Surrogate-model predictions

At the ML-predicted r2SCAN+rVV10 level, Cmce Ba2PdF6(100) on Pnma CaTiO3(010) shows a work of separation per unit area of 1.3 J m⁻².
At the ML-predicted r2SCAN+rVV10 level, LaPd₃(110) on a SrPd₅(101̄0) substrate shows a work of separation per unit area of 3.2 J m⁻².
At the ML-predicted r2SCAN+rVV10 level, Pnma NiGe(101) on R-3m MgAl2Se4(0001) (remark: this method failed a lab check: work of separation) shows a work of separation per unit area of 0.3 J m⁻².
According to ML-predicted r2SCAN+rVV10, Ru(0001) on a Ge(111) substrate (remark: this method failed a lab check: work of separation) has a work of separation per unit area of 3.1 J m⁻².
At the ML-predicted r2SCAN+rVV10 level, Y₅Si₃(101̄0) on a TbTe(100) substrate shows a work of separation per unit area of 1.5 J m⁻².
At the ML-predicted r2SCAN+rVV10 level, TbHg(111) on a SrMg₂Sb₂(0001) substrate (remark: this method failed a lab check: work of separation) shows a work of separation per unit area of 1.3 J m⁻².
According to ML-predicted r2SCAN+rVV10, Pt(100) on a KH(100) substrate (remark: this method failed a lab check: work of separation) has a work of separation per unit area of 1.8 J m⁻².
At the ML-predicted r2SCAN+rVV10 level, Nb₂AlC(0001) on an Ag₂BaSnS₄(100) substrate (remark: this method failed a lab check: work of separation) shows a work of separation per unit area of 2.8 J m⁻².